Ca2B4Ga3Sn [No. 115]
functional: ML-r²SCAN
absorption cross section per particle volume (C_abs/V) for a small sphere immersed in water, 400 to 700 nm: 12.2 μm²/μm³

V3Mo2Ge3 [No. 72]
functional: ML-r²SCAN
absorptive part of the interband relative permittivity at 3 eV: 18.9

Ba4YLi5 [No. 123]
functional: ML-r²SCAN
bulk modulus divided by modulus of rigidity: 1.65

HfAuGa11 [No. 12]
functional: ML-r²SCAN
absorption cross section per particle volume (C_abs/V) for a small sphere immersed in water, 700 to 1350 nm: 1.91 μm²/μm³

MnCuF6 [No. 148]
functional: ML-r²SCAN
spacing between the uppermost valence band and the next one of like spin: 0.328 eV

Sr8Ga16S31 [P1]
functional: ML-r²SCAN and HSE06
maximum shear piezoelectric coefficient d: 8.4 pC/N

monoclinic SrGeO3(10-1)/orthorhombic CsS(011) junction
functional: ML-r²SCAN+rVV10 with HSE06 band edges
conduction band lineup (SrGeO3 measured from CsS): -0.79 eV

Cs4Nb3Cu2Se12 [P2221]
functional: ML-r²SCAN+rVV10
absorptive part of the interband relative permittivity at 5 eV: 5.62

MoFe2O6 [No. 15]
functional: ML-r²SCAN+rVV10
⟨ωph⟩: 378 cm-1

Ca3Hf2ZrN6 [No. 12], 300 K
functional: ML-r²SCAN
median τ of heat-carrying phonons: 10.7 ps

LaNiIn [No. 189]
functional: ML-r²SCAN
unscreened plasma energy of the conduction electrons: 3.18 eV

La3Ta7Rh4 [No. 12]
functional: ML-r²SCAN
K: 125 GPa